A fitted model's guesses for materials that may not exist.

ML-DFT-r2SCAN run on triclinic O8Pt3Ti(10-2) [P-1, triclinic] finished: predicted forbidden gap width at the crystal surface = 0.2 eV
ML-r2SCAN+rVV10 run on spinel MnS4Sc2(111) finished: predicted forbidden gap width at the crystal surface = 1.1 eV
ML-DFT-r2SCAN run on cubic trihafnium tetranitride(110) [I-43d, cubic] finished: predicted forbidden gap width at the crystal surface = 1.1 eV
ML-DFT-r2SCAN run on rhombohedral CeNa4Np3S8(10-14) [R-3m, rhombohedral] finished: predicted forbidden gap width at the crystal surface = 0.5 eV
ML-DFT-r2SCAN run on PtMoO4 [C2/c], (001) surface finished: predicted forbidden gap width at the crystal surface = 1.0 eV
ML-r2SCAN+rVV10 run on AgBe2InSe4 [I-42m], (103) surface finished: predicted forbidden gap width at the crystal surface = 1.7 eV
ML-DFT-r2SCAN run on triclinic B2O6SnZn(101) [P1, triclinic] finished: predicted forbidden gap width at the crystal surface = 2.9 eV
ML-r2SCAN+rVV10 run on tetragonal CdSe5Sr4(100) [I4, tetragonal] finished: predicted forbidden gap width at the crystal surface = 2.0 eV
ML-DFT-r2SCAN run on monoclinic K2MoNa2O4(010) [P2_1/c, monoclinic] finished: predicted forbidden gap width at the crystal surface = 1.2 eV
ML-DFT-r2SCAN run on orthorhombic La4O4Te3(100) [Amm2, orthorhombic] finished: predicted forbidden gap width at the crystal surface = 0.8 eV
ML-r2SCAN+rVV10 run on Mg2ZnBiN [P21/m], (001) surface finished: predicted forbidden gap width at the crystal surface = 0.1 eV
ML-DFT-r2SCAN run on HoVO4 [Cmcm], (010) surface (remark: 4f levels left out) finished: predicted forbidden gap width at the crystal surface = 3.5 eV
ML-DFT-r2SCAN run on monoclinic O6Ra2RuY(10-1) [P2_1/c, monoclinic] finished: predicted forbidden gap width at the crystal surface = 0.7 eV
ML-DFT-r2SCAN run on trigonal As2CaMg2(01-14) [P-3m1, trigonal] finished: predicted forbidden gap width at the crystal surface = 1.7 eV
ML-r2SCAN+rVV10 run on β-zirconium chloronitride(0001) finished: predicted forbidden gap width at the crystal surface = 2.2 eV
ML-DFT-r2SCAN run on cubic Cs2F6Pd(100) [Fm-3m, cubic] finished: predicted forbidden gap width at the crystal surface = 2.8 eV
ML-r2SCAN+rVV10 run on ZnIn2SnAs4 [I-42m], (101) surface finished: predicted forbidden gap width at the crystal surface = 0.1 eV
ML-r2SCAN+U run on tetragonal O6SbTeV(100) [P4_2nm, tetragonal] finished: predicted forbidden gap width at the crystal surface = 0.9 eV
ML-DFT-r2SCAN run on trigonal LaO6SbTi(10-10) [P-31c, trigonal] finished: predicted forbidden gap width at the crystal surface = 3.2 eV
ML-DFT-r2SCAN run on cubic BiNiSc(100) [F-43m, cubic] finished: predicted forbidden gap width at the crystal surface = 0.0 eV
ML-r2SCAN+rVV10 run on rhombohedral GaIrSe3(0001) [R-3, rhombohedral] finished: predicted forbidden gap width at the crystal surface = 0.3 eV
ML-r2SCAN+rVV10 run on orthorhombic AgRb2S4Sb(011) [Fddd, orthorhombic] finished: predicted forbidden gap width at the crystal surface = 1.7 eV
ML-DFT-r2SCAN run on orthorhombic Ni3O8Ta2(041) [Pbam, orthorhombic] finished: predicted forbidden gap width at the crystal surface = 2.3 eV
ML-r2SCAN+rVV10 run on rhombohedral lead disulfide(01-18) [R-3m, rhombohedral] finished: predicted forbidden gap width at the crystal surface = 0.5 eV
ML-DFT-r2SCAN run on monoclinic Ag2Cu2O6Te(001) [C2/m, monoclinic] finished: predicted forbidden gap width at the crystal surface = 0.8 eV
ML-DFT-r2SCAN run on Sr3CdNb2O9 [P-3m1], (10-10) surface finished: predicted forbidden gap width at the crystal surface = 2.9 eV
ML-DFT-r2SCAN run on Al2SnO [I-42d], (101) surface finished: predicted forbidden gap width at the crystal surface = 0.1 eV
ML-r2SCAN+U run on monoclinic Ba2HMnO9Ti2(20-1) [C2/m, monoclinic] finished: predicted forbidden gap width at the crystal surface = 0.9 eV
ML-DFT-r2SCAN run on NiBi2O4 [Imma], (100) surface finished: predicted forbidden gap width at the crystal surface = 1.4 eV
ML-DFT-r2SCAN run on MnO [Fm-3m], (111) surface finished: predicted forbidden gap width at the crystal surface = 1.0 eV
ML-r2SCAN+rVV10 run on K2LiSb [Cmcm], (110) surface finished: predicted forbidden gap width at the crystal surface = 1.2 eV
ML-r2SCAN+rVV10 run on monoclinic ClNdS(10-1) [P2_1/c, monoclinic] (remark: 4f levels left out) finished: predicted forbidden gap width at the crystal surface = 2.9 eV